Machine-learning estimates for known or invented materials (not calculations)

crystal, symmetry, case, theory, remark, result
Sn(100)–corundum-structured In2O3(0001) interface, -, -, ML-r²SCAN+rVV10, this method failed a lab check, interfacial cleavage energy 1.02 J/m^2
metallic silver, P63/mmc, dilute-limit Ir incorporation, ML-r²SCAN, -, solution energy referenced to the solute's elemental chemical potential 1.54 eV
(110)-oriented barium disulfide surface, Pa-3, -, ML-r²SCAN, -, surface energy 0.42 J/m^2
(101)-oriented NdAlPb surface, Pnma, -, ML-r²SCAN, -, surface energy 0.77 J/m^2
FeCo7Ni2Ir, P-6m2, -, ML-r²SCAN, -, bulk modulus 219 GPa
(10-17)-oriented GeS2F12 surface, R-3, -, ML-r²SCAN+rVV10, -, surface energy 0.12 J/m^2
"Al0.75Ga0.25Sb/Al0.4375Ga0.5625Sb heterojunction, strained to InAs (001)", -, -, ML-HSE06 + SOC, this method failed a lab check, valence band offset ΔEv (positive if lower in Al0.4375Ga0.5625Sb) -0.14 eV
CsMg2PSe4, Pmn21, -, ML-r²SCAN, -, bulk modulus 22.7 GPa
SiGeTeAs2, Amm2, -, ML-r²SCAN+rVV10, -, bulk modulus 35.9 GPa
Sb(0001) on NaTaO3(120) (orthorhombic perovskite structure), -, -, ML-r²SCAN+rVV10 with HSE06 band edges, -, n-type Schottky barrier height 0.35 eV
Ag4MgMo2Te8O24, P1, -, ML-r²SCAN+U, -, estimated energy band gap 2.14 eV
V2Pd9Zn, P4/mmm, -, ML-r²SCAN, -, shear modulus of elasticity 70 GPa
Ca2VO4F, P21/c, -, ML-r²SCAN, -, clamped-ion dielectric permittivity ε(∞) 3.07
Fm-3m LiCl(100) on P-4m2 Si3Ge(112) [diamond structure (110)], -, -, ML-r²SCAN+rVV10, this method failed a lab check, work of separation (WoS) 0.26 J/m^2
Y3GaO6, Cmc21, -, ML-r²SCAN0, without LO-TO splitting, highest-frequency Γ mode without LO–TO splitting 695 cm^-1
BaCaZnO3, Cmcm, -, ML-r²SCAN, -, electron band mass 0.43 m_0
V2Ir3Pt3, Pm, "neutral point defect Vac(V), V-rich", ML-r²SCAN, -, E_f 2.81 eV
Ti3C2Cl2–ML SnS2 interface, -, -, ML-r²SCAN+rVV10, -, ideal work of separation (unrelaxed) 0.23 J/m^2
Ti7WSnO, C2221, -, ML-r²SCAN, -, estimated energy band gap 0.00 eV
(10-1)-oriented ordered K1.5Na0.5MoO4 surface, C2/c, -, ML-r²SCAN, -, surface energy 0.32 J/m^2
NiPd4Mg, P4/mmm, -, ML-r²SCAN, -, estimated energy band gap 0.00 eV
BaSe2O4F2·H2O, C2/c, -, ML-r²SCAN+rVV10, -, shear modulus of elasticity 15.7 GPa
YAg2SnS4, P2/m, -, ML-r²SCAN, -, ρ(300 K) 67 μΩ cm
monolayer MoSSe (S side down) on Pb(110), -, -, ML-r²SCAN+rVV10, -, ideal work of separation (unrelaxed) 0.48 J/m^2
KLiIn2O4, R3m, -, ML-HSE, without LO-TO splitting, highest-frequency Γ mode without LO–TO splitting 605 cm^-1
amorphous Hf57Al26Ba17 oxynitride with 12% N, -, -, ML-r²SCAN with HSE06's shift, a learned potential made the glass; this method failed a lab check, estimated Tauc optical gap 4.40 eV
KEuP3O9, C2221, -, ML-r²SCAN, -, shear modulus of elasticity 22.0 GPa
(001)-oriented SrCu2O2 surface, C2/c, -, ML-r²SCAN+U, -, surface energy 0.85 J/m^2
VAu2/CdS(10-10) Schottky junction, -, -, ML-r²SCAN with HSE06 band edges, this method failed a lab check, n-type Schottky barrier height 0.29 eV
TaB2(0001) on a ZrSiO4(100) substrate, -, -, ML-r²SCAN+rVV10 with HSE06 band edges, this method failed a lab check, n-type Schottky barrier height 1.60 eV
(001)-oriented Ca3Sb surface, P4/nmm, -, ML-r²SCAN, -, vacuum work function 2.55 eV
Ge in Pd at 900 K, -, -, ML-r²SCAN, -, grain boundary segregation free energy -0.58 eV